At the ML-r2SCAN+rVV10 with HSE06 band edges level, Mn on Mg's site in MgGeTe2 (R-3m) (in the growth that favours it most) (remark: further charges may be stable) shows a formation energy with Fermi level in mid gap of -0.13 eV.